Estimates, from a fitted model

ML-estimated C_44 [gigapascals]
Eu2MgWS6 is 26.5
Si3Ga is 51
Zn2.25SiPd0.75 is 43.8
LiLaF4 is 33.3
Ga4C3 is 82
Fe0.09Cu0.91 is 76
MnCu3 is 82
Dy2Zr2O7 is 92
In0.8Pd1.2 is 42.2
MoSi is 143
Ge0.76Sn0.24 is 48.7
Ni0.11Au0.89 is 45.3
RbBaF3 is 14.0
NbTiGa is 73
Li7Cl3O2 is 39.9
In0.47Fe1.53 is 59
HfN1.176Sb0.024 is 140
LiTaAg2 is 65